Approximate values: calculated results with some random noise added.

Turning to ErPt$_2$/c-BN (001) (remark: this method failed its lab check; 4f levels left out), the approximate r²SCAN with HSE06 band edges barrier height Φ$_{Bp}$ amounts to about 1.50 eV.
Based on approximate r²SCAN, the strongest segregation energy for Tc dissolved in Al at 450 K is estimated at -0.56 eV.
As for sample 1 of the contact of amorphous Mo$_{0.33}$Si$_{0.67}$ on silicon with Si replaced by As at plane 2, site 2 (4 Si neighbours), the segregation energy ΔE$_{seg}$ vs. bulk with approximate HSE06+SOC comes out at -0.55 eV.
The approximate PBE0 data give the pairing energy for ($\mathrm{F_{O}}$-$\mathrm{N_{O}}$)$^{+3}$ formed from $\mathrm{F_{O}}^{+1}$ + $\mathrm{N_{O}}^{+2}$ (isolated defects minus complex) for a complex of F substituting for O and N substituting for O in bixbyite Sc$_2$O$_3$ as -0.23 eV.
The approximate r²SCAN data give the pairing energy for ($\mathrm{Ge_{Ga}}$-$\mathrm{Si_{Ga}}$)$^{+2}$ formed from $\mathrm{Ge_{Ga}}^{+1}$ + $\mathrm{Si_{Ga}}^{+1}$ (isolated defects minus complex) for a complex of Ge substituting for Ga and Si substituting for Ga in monoclinic Ga$_2$O$_3$ as about -0.3 eV.
Applied to Ge in place of Ga or In at the interface of In0.5Ga0.5P on GaAs(001) (1.56×10¹⁴ per cm²), approximate HSE gives the energy to transfer the dopant from the In$_{0.5}$Ga$_{0.5}$P interior to the interface as about -0.1 eV.
We consider a Mg(OH)$_2$/MoSe$_2$ van der Waals heterostructure (remark: this method failed a lab check: barrier for holes), for which the approximate r²SCAN+rVV10 with HSE06 band edges VBO (bottom layer relative to the top layer) is about 0.51 eV.
